compound; space group; theory; estimated direct band gap with SOC [eV]
YBi₂AlO₆; P2₁/c; ML-DFT-HSE06; 3.4
HfHF3; Ima2; ML-r²SCAN+rVV10; 6.0
HfFeRuGe; F-43m; ML-DFT-HSE06; 1.1
Na2ThN2; P-3m1; ML-DFT-HSE06; 2.6
ZrIrZnAl; F4̄3m; ML-DFT-HSE06; 1.4
Ca₆W₂ON₆; R3̄; ML-DFT-r2SCAN; 1.2
Bi₄FeO₇; C2/m; ML-DFT-r2SCAN; 0.6
Sc₂SeF₄; R3̄m; ML-DFT-HSE06; 3.2
Ca5V3O12F; P63/m; ML-DFT-HSE06; 5.6
(H₃O)AsF₆; I2₁3; ML-r²SCAN+rVV10; 6.7
Cs₃AcIn₂Se₆; C2/m; ML-DFT-HSE06; 2.3
Ag2InGaTe2S2; C2; ML-DFT-HSE06; 1.3